Neural-network predictions for real and hypothetical materials (not first-principles results):

## tetragonal TiURa2O6(101) surface [No. 139]
an ML model of the study of adsorption in HSE06+D4 (starting from r²SCAN's structures) results
adsorption energy of S by HSE06+D4: -2.05 eV

## tetragonal GaCo3Fe8(112) surface [No. 123]
ML-RPBE results
adsorption energy of N by RPBE: -0.69 eV